# Machine-learning estimates for materials that may not exist (not simulated directly)

Formula, Space group, Method, Average electron effective mass [m0]
Mn7Sb8P14At7WO5, P21/m, ML-r2SCAN+rVV10, 1.12